Properties predicted by machine learning for materials that may not exist:

Calculations on Cu(BH$_{3}$)$_{2}$Cl$_{2}$ in Cmcm with ML-r2SCAN+rVV10 yield a shear modulus G of 7 GPa. With ML-r2SCAN, we obtain for Ba$_{12}$LaFe$_{12}$Rh$_{3}$O$_{39}$ in Cmcm an E$_{form}$ of -2.2 eV atom⁻¹. With ML-r2SCAN, we obtain for the (110) surface of VSn3 in P42/mnm a surface formation energy of 0.8 J m-2. With ML-r2SCAN, we obtain for Y$_{2}$OSe$_{2}$ in Cmc2$_{1}$ (T/K = 300) an isotopically pure κ$_{ph}$ of 3.0 W/mK. With ML-r2SCAN, we obtain for EuPd$_{3}$Ge$_{2}$ (011) in Imma a surface formation energy of 1.1 J m-2. Calculations on LaScO$_{3}$ (001) covered by Cu$_{3}$Au (111) with ML-r2SCAN+rVV10 with HSE06 band edges yield a barrier height Φ$_{Bn}$ of 2.7 eV. Calculations on the PbTiO$_{3}$/AgNbO$_{3}$ heterojunction, pseudomorphic on Sr$_{0.5}$Pb$_{0.5}$SnO$_{3}$(001) with an ML model of a dielectric-dependent hybrid with spin–orbit coupling (remark: this method failed a lab check) yield a conduction band offset ΔE$_{c}$ (positive if lower in PbTiO$_{3}$) of -0.4 eV. With ML-HSE06, we obtain for Cr$_{4}$Nb$_{5}$O$_{18}$ in Cm an estimated electronic band gap of 0.8 eV.